Machine-learning estimates, not calculations

Compound & Symmetry & Case & Functional & Result \\
\hline
α-quartz O$_{2}$Si & - & yttrium–zinc defect pair (Y$_\text{Si}$–Zn$_\text{Si}$) & surrogate HSE06 hybrid DFT & binding energy for Y$_\text{Si}^{0}$ + Zn$_\text{Si}^{-1}$ → (Y$_\text{Si}$–Zn$_\text{Si}$)$^{-1}$ (energy released on pairing) 1.43 eV \\
HfZrO4 & Pc & vacancy of Hf next to interstitial O, an ordered alloy & ML-estimated HSE06 hybrid DFT & binding energy for neutral pair from neutral constituents (energy released on pairing) 2.2 eV \\
wurtzite GaN & P63mc & I on N's site next to interstitial Fe & ML-estimated HSE06 hybrid DFT & binding energy for I$_\text{N}^{+2}$ + Fe$_\text{i}^{+2}$ → (I$_\text{N}$–Fe$_\text{i}$)$^{+4}$ (energy released on pairing) -1.54 eV \\
diamond cubic Si & - & pair made of tellurium on a lattice site and vanadium at an interstitial site & ML-HSE06 hybrid DFT & binding energy for Te$_\text{Si}^{+1}$ + vanadium$_\text{i}^{+1}$ → (Te$_\text{Si}$–vanadium$_\text{i}$)$^{+2}$ (energy released on pairing) 0.34 eV \\
wurtzite AlN & P63mc & In on Al's site next to O on N's site & ML-predicted HSE06 hybrid DFT & binding energy for neutral pair from neutral constituents (energy released on pairing) 0.75 eV \\
α-Al$_{2}$O$_{3}$ & - & scandium–zirconium defect pair (Sc$_\text{Al}$–Zr$_\text{Al}$) & ML-predicted HSE06 hybrid DFT & binding energy for Fermi level in the middle of the gap (energy released on pairing) 0.15 eV \\
rock-salt MgO & - & bromine–copper defect pair (Br$_\text{O}$–Cu$_\text{Mg}$) & estimated HSE06 hybrid DFT & binding energy for Br$_\text{O}^{+1}$ + Cu$_\text{Mg}^{-1}$ → (Br$_\text{O}$–Cu$_\text{Mg}$)$^{0}$ (energy released on pairing) 1.41 eV \\
bixbyite In$_{2}$O$_{3}$ & - & sulfur–chlorine defect pair (S$_\text{O}$–Cl$_\text{i}$) & surrogate HSE06 hybrid DFT & binding energy for S$_\text{O}^{+4}$ + Cl$_\text{i}^{+1}$ → (S$_\text{O}$–Cl$_\text{i}$)$^{+5}$ (energy released on pairing) -0.89 eV \\